The numbers that follow are not calculations or measurements: all are machine-learned estimates of what the specified method would give. Some random noise has been added.

The E_b (isolated defects minus complex) for neutral pair from neutral constituents for interstitial Cr next to interstitial Ti in zinc-blende ZnSe (F-43m), according to surrogate DFT-HSE06, is about 2.1 eV.
The entry for interstitial Ag next to interstitial Co in C (Fd-3m) records the surrogate DFT-HSE06 binding energy E<sub>b</sub> for neutral pair from neutral constituents (> 0 is attractive) as 3.5 eV.
Modelling Sn (100) in contact with Hf-terminated orthorhombic perovskite-structured SrHfO₃ (101) across an interface containing 6.0 atoms of O per square nanometre (remark: not checked against measurements) with surrogate DFT-r2SCAN, one finds that the work of separation is about 1.1 J/m².
Note that the surrogate DFT-r2SCAN interfacial segregation energy for an interstitial Zn atom at the boundary between Ge (100) and a film of ZrSi (FeB type) (remark: an idealized interface) is -2.5 eV.
For NiAl (110) on anti-rutile-structured Ti₂N (110) with F at a dose of 4.8e14 cm^-2 trapped beneath the film (remark: this method has passed no lab check, and failed one on pairs that react), surrogate r2SCAN+rVV10 gives the film-substrate work of separation (including relaxation, with the impurity remaining on the surface where it is more stable) as 1.0 J/m².
According to surrogate r2SCAN+rVV10, the work of separation after relaxation for the interface between NiAl (110) and rock salt-structured TiC (110) containing H impurities at 8.8e14 cm⁻² (remark: this method has passed no lab check, and failed one on pairs that react) equals about 2.1 J/m².
Surrogate DFT-r2SCAN segregation energy (minimum dopant energy over interface sites minus its energy within the semiconductor) for Na on SiGe (110) with substitutional Se at the interface (remark: an idealized interface): -2.9 eV.
For interstitial Cr next to interstitial Ti in β-Ga2O3 (C2/m), the binding energy (positive if they attract) (between neutral defects) expected from surrogate DFT-HSE06 is 0.14 eV.
Based on surrogate DFT-HSE06, the binding energy of the complex (neutral pair from neutral constituents, positive = bound) for B on Ga's site next to W on Ga's site in zinc-blende GaP (F-43m) is estimated at about 0.3 eV.
According to surrogate DFT-HSE06, the capture energy (drop in energy on adding one neutral interstitial to the neutral cluster) for an extra Ti atom between lattice sites trapped by the vacancy-dopant cluster Sn2V in diamond-cubic germanium equals 2.19 eV.
The surrogate DFT-HSE06 binding energy (positive if they attract) (between neutral defects) for a Cl–C defect pair (Cl_O–Cᵢ) in rutile SnO₂ (P4₂/mnm, tetragonal) is about 0.8 eV.
